Estimates for ideal, clean interfaces

| Crystal | Theory | Remark | Ideal work of separation [J m-2] |
|---|---|---|---|
| orthorhombic BaMgF4(010) covered by cubic SrMg(111) | estimated r²SCAN+rVV10 | this method failed a lab check: work of separation | 0.5 |
| P6/mmm AlB2(0001) on Pnma LaInO3(110) | estimated r²SCAN+rVV10 | this method failed a lab check: work of separation | 1.53 |
| P6/mmm BaAg5(0001) on Cm ScAl3N4(010) [wurtzite (11-20)] | estimated r²SCAN+rVV10 | this method failed a lab check: work of separation | 1.16 |
| trigonal BaMg2Sb2(0001) covered by cubic ZrN(100) | estimated r²SCAN+rVV10 | this method failed a lab check: work of separation | 1.04 |
| rhombohedral LiPb(11-20) covered by monoclinic Ni3Sn4(001) | estimated r²SCAN+rVV10 | - | 1.27 |
| R-3m Ti8C5(01-12) on Pnma GeS(100) | estimated r²SCAN+rVV10 | this method failed a lab check: work of separation | 1.82 |
| Pm-3m HoTl(110) on Pmc21 AlGaN2(110) [wurtzite (10-10)] | estimated r²SCAN+rVV10 | this method failed a lab check: work of separation | 2.38 |
| orthorhombic YAlO3(100) covered by cubic Bi4Si3O12(110) | estimated r²SCAN+rVV10 | - | 1.4 |